Surrogate-model predictions

Compound; Space group; Case; Method; Result
4H-silicon carbide; P6₃mc; pair made of a Br substitutional on C and a Ga substitutional on C; ML-HSE06; binding energy for neutral pair from neutral constituents (energy cost of separating the pair) 2.18 eV
rutile GeO2; P42/mnm; Cl on O's site next to a vacancy of Ge; ML-predicted HSE06; binding energy for (Cl_O–V_Ge)⁻³ formed from Cl_O⁺¹ + V_Ge⁻⁴ (energy cost of separating the pair) 3.34 eV
wurtzite gallium(III) nitride; -; pair made of a S substitutional on N and a F interstitial defect; estimated HSE06; binding energy for (S_N–Fᵢ)⁺² formed from S_N⁺¹ + Fᵢ⁺¹ (energy cost of separating the pair) -0.28 eV
monoclinic gallium(III) oxide; -; pair made of a P substitutional on O and an Y substitutional on Ga; ML-estimated HSE06; binding energy for (P_O–Y_Ga)⁺⁵ formed from P_O⁺⁵ + Y_Ga⁰ (energy cost of separating the pair) -0.02 eV
cubic indium(III) oxide; -; pair made of an I substitutional on O and a La substitutional on In; estimated HSE06; binding energy for (I_O–La_In)⁺³ formed from I_O⁺³ + La_In⁰ (energy cost of separating the pair) 0.36 eV
hafnium orthosilicate (HfSiO₄); I4₁/amd; pair made of a Mg substitutional on Si and a Se substitutional on O; ML-predicted HSE06; binding energy for (Mg_Si–Se_O)⁻¹ formed from Mg_Si⁻² + Se_O⁺¹ (energy cost of separating the pair) 1.79 eV
diamond cubic silicon; Fd-3m; pair made of substitutional F and a H interstitial defect; estimated HSE06; binding energy for neutral pair from neutral constituents (energy cost of separating the pair) 2.74 eV
diamond (carbon); -; pair made of substitutional Si and a K interstitial defect; ML-estimated HSE06; binding energy for E_F at midgap (energy cost of separating the pair) -0.19 eV
hafnia (HfO₂); Pca2₁; pair made of a Mg substitutional on Hf and a Cu interstitial defect; estimated HSE06; binding energy for neutral pair from neutral constituents (energy cost of separating the pair) 6.85 eV
wurtzite AlN; P63mc; Br on N's site next to Hf on Al's site; ML-estimated HSE06; binding energy for (Br_N–Hf_Al)⁻¹ formed from Br_N⁰ + Hf_Al⁻¹ (energy cost of separating the pair) 1.26 eV
HfZrO4; Pc; B on Zr's site next to Ti on Hf's site, an ordered alloy; ML-HSE06; binding energy for (B_Zr–Ti_Hf)⁺¹ formed from B_Zr⁺¹ + Ti_Hf⁰ (energy cost of separating the pair) 0.44 eV
alpha-Al2O3; R-3c; Ta on Al's site next to Zn on Al's site; surrogate HSE06; binding energy for (Ta_Al–Zn_Al)⁻¹ formed from Ta_Al⁰ + Zn_Al⁻¹ (energy cost of separating the pair) 0.19 eV
α-quartz silicon dioxide; -; pair made of a Re substitutional on Si and a Si-site vacancy; ML-HSE06; binding energy for (Re_Si–V_Si)⁻³ formed from Re_Si⁰ + V_Si⁻³ (energy cost of separating the pair) 3.44 eV
rutile SnO2; P42/mnm; F on O's site next to interstitial Cr; ML-HSE06; binding energy for (F_O–Crᵢ)⁺² formed from F_O⁺¹ + Crᵢ⁺¹ (energy cost of separating the pair) -0.3 eV
beta-silicon nitride; -; pair made of a Ga substitutional on Si and a Ti substitutional on Si; ML-HSE06; binding energy for (Ga_Si–Ti_Si)⁻¹ formed from Ga_Si⁻¹ + Ti_Si⁰ (energy cost of separating the pair) 0.02 eV
cubic gallium(III) arsenide; -; pair made of an Al substitutional on Ga and a Ga antisite on the As site; ML-predicted HSE06; binding energy for E_F at the VBM (energy cost of separating the pair) 0.18 eV